Estimated by a model fitted to DFT

compound; theory; remark; work of interfacial separation [J m⁻²]
P4/mmm CoPt(001) on Pna21 BiInO3(100); ML-r2SCAN+rVV10; this method failed a lab check: work of separation; 2.05
ScNi2 (111) deposited on MgMoN2 (0001); ML-r2SCAN+rVV10; this method failed a lab check: work of separation; 4.12